Machine-learning estimates, not calculations

When Hf on Si's site next to interstitial K in Si2N2O in Cmc21 is calculated with estimated DFT-HSE06, the binding energy (positive if they attract) (Hf_Si(0) + K_i(+1) → Hf_Si–K_i(+1)) is 0.39 eV.

When Fe on Zr's site next to Ge on Zr's site in monoclinic ZrO2 in P21/c is calculated with ML-DFT-HSE06 (remark: shallow levels aren't counted), the transition level below conduction band (0/-1) is 3.88 eV.

We ran ML-predicted DFT-r2SCAN on migration of the Si interstitial in GaP (+4 charge state) and found that its migration barrier is 2 eV.

We ran ML-DFT-HSE06 on Zr_Zn-Lu_Zn in sphalerite (ZnS) (remark: shallow levels aren't counted) and found that its transition level above valence band (+3/+1) is 1.79 eV.

When Fe_i-N_O in monoclinic HfO2 in P21/c is calculated with surrogate DFT-HSE06, the binding energy (positive if they attract) (Fermi level at the conduction band's bottom) is -0.09 eV.

We ran ML-predicted DFT-HSE06 on W on Ca's site next to interstitial Li in CaF2 in Fm-3m (remark: shallow levels aren't counted) and found that its transition level above valence band (+3/+2) is 4.85 eV.

When C_i-S_O in β-Ga2O3 in C2/m is calculated with ML-DFT-HSE06, the binding energy (positive if they attract) (Fermi level at mid-gap) is -0.02 eV.

When N on O's site next to Sb on Sc's site in cubic Sc2O3 in Ia-3 is calculated with ML-estimated DFT-HSE06 (remark: shallow levels aren't counted), the transition level above valence band (+3/+1) is 1.19 eV.

We ran ML-estimated DFT-HSE06 on Zr_B-Al_B in hexagonal BN and found that its binding energy (positive if they attract) (between neutral defects) is 0.58 eV.

We ran ML-estimated DFT-HSE06 on H_i-Be_Zn in ZnO and found that its binding energy (positive if they attract) (Fermi level at mid-gap) is 0.42 eV.

When Mo_Cd-Ag_Cd in CdTe is calculated with estimated DFT-HSE06, the binding energy (positive if they attract) (Ag_Cd(-1) + Mo_Cd(+1) → Ag_Cd–Mo_Cd(0)) is 0.3 eV.

When Mn_i-Al_Y in cubic Y2O3 in Ia-3 is calculated with ML-predicted DFT-HSE06, the binding energy (positive if they attract) (Al_Y(0) + Mn_i(+1) → Al_Y–Mn_i(+1)) is 0.91 eV.

When Y_Al-Li_La in rhombohedral LaAlO3 is calculated with estimated DFT-HSE06 (remark: shallow levels aren't counted), the transition level below conduction band (+1/0) is 4.98 eV.

When Sn_Sr-Be_Sr in tetragonal SrTiO3 is calculated with estimated DFT-HSE06, the binding energy (positive if they attract) (between neutral defects) is 0.26 eV.

We ran ML-DFT-HSE06 on Zr_In-Na_Zn in InGaZnO4 in P2/m (alloy with ordered site occupancy) and found that its binding energy (positive if they attract) (Na_Zn(-1) + Zr_In(+1) → Na_Zn–Zr_In(0)) is 0.43 eV.

We ran ML-predicted DFT-HSE06 on Cu_i-Y_Ti in anatase (TiO2) and found that its binding energy (positive if they attract) (Y_Ti(+1) + Cu_i(+2) → Y_Ti–Cu_i(+3)) is -0.09 eV.

We ran ML-predicted DFT-HSE06 on Zn_Mo-C_S in 2H-MoS2 in P63/mmc and found that its binding energy (positive if they attract) (C_S(-1) + Zn_Mo(-2) → C_S–Zn_Mo(-3)) is -0.21 eV.

When Be_i-O_N in β-Si3N4 in P63/m is calculated with surrogate DFT-HSE06 (remark: shallow levels aren't counted), the transition level above valence band (+1/-1) is 3.79 eV.

We ran ML-predicted DFT-r2SCAN on migration of the La interstitial in ZnSe (+3 charge state) and found that its migration barrier is 1.32 eV.

When P_N-Be_Al in AlN is calculated with ML-DFT-HSE06 (remark: shallow levels aren't counted), the transition level above valence band (+1/0) is 1.39 eV.

We ran surrogate DFT-HSE06 on Cr_i-N_O in cubic In2O3 and found that its binding energy (positive if they attract) (Fermi level at the host's own trapped hole's level) is -3.28 eV.

We ran ML-predicted DFT-HSE06 on O_i-Cr_i in α-quartz GeO2 (remark: shallow levels aren't counted) and found that its transition level above valence band (+2/+1) is 1.88 eV.

We ran estimated DFT-HSE06 on Cu_i-As_Si in 4H-SiC and found that its binding energy (positive if they attract) (As_Si(+1) + Cu_i(-1) → As_Si–Cu_i(0)) is 0.69 eV.

We ran ML-predicted DFT-HSE06 on V_Ga-Si_Ga in GaN (remark: shallow levels aren't counted) and found that its transition level above valence band (0/-1) is 1.49 eV.